# Predictions of a model fitted to DFT for possibly hypothetical materials

[ML-r2SCAN] glassy Ni–N (74 at.% Ni and 26 at.% N) (remark: a learned potential made the glass; the modulus is about 15% above a fully relaxed glass's): Young's modulus = 116 GPa
[ML-r2SCAN+rVV10] amorphous In27Sb16Ga26Se31 (remark: a learned potential made the glass): Young's modulus = 44.6 GPa
[ML-r2SCAN+rVV10] glassy TiTaZrOx (Ti:Ta:Zr = 48:40:12) (remark: a learned potential made the glass): Young's modulus = 108 GPa
[ML-r2SCAN+rVV10] glassy TaSiLaOx (Ta:Si:La = 54:27:19) (remark: a learned potential made the glass): Young's modulus = 78 GPa
[ML-r2SCAN+rVV10] glassy SiAlCaOx (Si:Al:Ca = 47:37:16) (remark: a learned potential made the glass): Young's modulus = 82 GPa
[ML-r2SCAN] melt-quenched amorphous Fe–Co–B (62 at.% Fe, 8 at.% Co and 30 at.% B) (remark: a learned potential made the glass; the modulus is about 15% above a fully relaxed glass's): Young's modulus = 204 GPa
[ML-r2SCAN+rVV10] glassy In–Ge–Sb–Se (32 at.% In, 14 at.% Ge, 21 at.% Sb and 33 at.% Se) (remark: a learned potential made the glass): Young's modulus = 37.6 GPa
[ML-r2SCAN] melt-quenched amorphous Co–Fe–Ta–Nb (49 at.% Co, 23 at.% Fe, 17 at.% Ta and 11 at.% Nb) (remark: a learned potential made the glass; the modulus is about 15% above a fully relaxed glass's): Young's modulus = 157 GPa
[ML-r2SCAN+rVV10] glassy GeZrBiOx (Ge:Zr:Bi = 67:18:15) (remark: a learned potential made the glass): Young's modulus = 58 GPa
[ML-r2SCAN+rVV10] amorphous Zn64Sn26Al10 oxide (remark: a learned potential made the glass): Young's modulus = 110 GPa
[ML-r2SCAN+rVV10] amorphous Ta41Mg31Hf28 oxide (remark: a learned potential made the glass): Young's modulus = 118 GPa
[ML-r2SCAN+rVV10] amorphous Al82Sn8Ga5Hf5 oxide (remark: a learned potential made the glass): Young's modulus = 162 GPa
[ML-r2SCAN+rVV10] amorphous S90Si10 oxide (remark: a learned potential made the glass): Young's modulus = 41.2 GPa
[ML-r2SCAN+rVV10] glassy Ge–As–Sb–Se (4 at.% Ge, 10 at.% As, 19 at.% Sb and 67 at.% Se) (remark: a learned potential made the glass): Young's modulus = 16.9 GPa
[ML-r2SCAN+rVV10] glassy SnMgZnOx (Sn:Mg:Zn = 47:30:23) (remark: a learned potential made the glass): Young's modulus = 124 GPa
[ML-r2SCAN+rVV10] amorphous Sb20P5Ga57Te18 (remark: a learned potential made the glass): Young's modulus = 52.3 GPa